About these data: all values are estimated by a machine-learned model of the named method and are neither calculated nor measured. Some random noise has been added.

Density functional theory with estimated HSE06 puts the complex binding energy (sum of the two neutral formation energies minus that of the neutral pair) for a single Zr atom replacing Si in the first coordination shell of substitutional Fe on the Ge site in SiGe, ordered as zinc blende (the real alloy is random) at 1.6 eV.
The predicted work of separation (relaxed separated slabs minus the joined interface, per unit area, with the impurity on its preferred side) for an overlayer of K(110) on tungsten carbide-type MoC(10-11) with H impurities at 3.3e14 cm⁻² at the buried interface (remark: this method has passed no lab check, and failed one on pairs that react), using estimated r2SCAN+rVV10, is 0.9 J/m².
The estimated HSE06 result for the pair dissociation energy (energy needed to split the neutral pair into isolated neutral defects) of a pair of adjacent defects in SiGe, ordered as zinc blende (the real alloy is random) comprising the V_Ge defect and a single Sc interstitial is 2.56 eV.
Based on estimated r2SCAN+rVV10, the relaxed work of adhesion for rhenium diboride-type ReB2(11-20) coated with NiAl(110), with 8.0e14 atoms/cm² of Mg at the boundary (remark: this method has passed no lab check, and failed one on pairs that react) is estimated at 2.1 J/m2.
The estimated HSE06 prediction for the defect-pair binding energy (all species neutral, positive for attraction) of the Na interstitial adjacent to the Li-on-Zn substitution in wurtzite ZnO is about 3.5 eV.
For a system consisting of a pair of adjacent defects in ZrSiO4 (I41/amd) comprising an interstitial Na atom and the Pt_i defect, the estimated HSE06 binding energy (energy released when two neutral defects form a neutral pair) is about 1.85 eV.
In the case of the nearest-neighbour pair of Co substituting for B and one O atom in an interstitial position in cubic BN, the defect binding energy (pair and separate parts all uncharged, positive means bound) from estimated HSE06 is about 2.1 eV.
The interfacial work of separation that estimated r2SCAN+rVV10 assigns to Ag(111) bonded to Sr2TiO4(001) (K2NiF4 structure) with N at a coverage of 3/4 ML in between (remark: this method failed a lab check: a work of adhesion's change between two substrates) is 0.3 J/m².
In this work, the defect-defect binding energy for an interstitial H atom paired with substitutional Mg at nearest-neighbour distance in germanium (remark: all defects neutral) at the estimated HSE06 level is 1.96 eV.
Estimated HSE06 neutral binding energy (referenced to the two isolated neutral defects, positive if pairing is favoured) for the 1NN complex of interstitial Ta with substitutional N on the Si site in SiGe (F-43m): about 2.5 eV.
The value we adopt for the estimated r2SCAN bulk-to-interface transfer energy (dopant energy at the best interface site minus that in the semiconductor) of ScSi (CrB type) on Si(111) with one Pd atom in an interstitial position at the interface (remark: an idealized interface) is about -1.18 eV.
The estimated r2SCAN+rVV10 value of the relaxed film-substrate work of separation for the Ta(110)-on-MoSi2(001) (molybdenum disilicide structure) interface carrying 0.17 ML of O (remark: this method has passed no lab check, and failed one on pairs that react) is 3.3 J/m2.
Property: relaxed work of separation (impurity left on the energetically preferred surface); system: Zn(0001) in contact with rutile-type SiO2(100) across an interface containing an amount of O equivalent to 0.60 ML (remark: not checked against measurements); estimated r2SCAN value: 0.8 J/m².
The estimated r2SCAN functional places the best-site segregation energy for the Se-on-Si substitution at an interface site in the NiSi/SiGe(001) stack (remark: an idealized interface) at -2.4 eV.
Next is a vacancy left by a missing Mo atom immediately neighbouring an extra Ni atom on the monolayer in monolayer MoSe2, where estimated HSE06 puts the binding energy (energy released when two neutral defects form a neutral pair) at about 4.16 eV.
For a system consisting of the defect in Si made by adding H at an interstitial site to the P2V complex, the estimated HSE06 capture energy (drop in energy on adding one neutral interstitial to the neutral cluster) is 2.9 eV.
Estimated r2SCAN puts the best-site segregation energy (interface minus semiconductor interior) for an interface between ZrSi2 (C49) and Ge(111) containing the Co interstitial (remark: an idealized interface) at -2.1 eV.
Next is a film of Pt(001) on Re-ended rhenium diboride-type ReB2(0001) with 6.9 atoms of C per square nanometre at the interface (remark: not checked against measurements), where estimated r2SCAN puts the relaxed separation work (lower of the values for leaving the impurity on the film or on the substrate) at about 3.89 J/m².
